Estimates, from a fitted model

Columns: ML-estimated C11 [GPa]; ML-estimated coefficient of thermal conductivity [W/(cm K)]; ML-estimated Young's modulus [GPa]
Na24Si122.4Au13.6 130, 0.114, 97
LaGe$_{3}$ 107, 0.180, 97
LiBr$_{0.8}$Cl$_{0.2}$ 42.0, 0.0134, 41.3
TiCuO$_{3}$ 186, 0.0408, 135
FePdRh 255, 0.482, 198
Al$_{2}$Ti$_{3}$Mg$_{3}$Eu$_{2}$O$_{15}$ 307, 0.0339, 252
CuNbTi 198, 0.258, 147
BReGe (P-62m) 437, 0.206, 382
Fe$_{0.9}$Mn$_{0.1}$ 206, 0.357, 201
Zn$_{3}$V$_{6}$Al$_{2}$ 214, 0.120, 194
Al$_{0.8}$Rh$_{5.9408}$Cu$_{0.3792}$W$_{0.88}$ (Pm-3m) 380, 0.252, 322
Tb$_{0.09}$Ba$_{0.91}$ (P6$_{3}$/mmc) 16.6, 0.0177, 14.0
Ru$_{2}$Dy$_{2}$O$_{7}$ 331, 0.0386, 222
Pb$_{0.9}$Sn$_{0.1}$F$_{2}$ 85, 0.0076, 51
Ir$_{2}$V (P6$_{2}$22) 482, 0.228, 410
La$_{2}$K$_{3}$Br$_{6}$Cl$_{3}$ 37.1, 0.0073, 24.8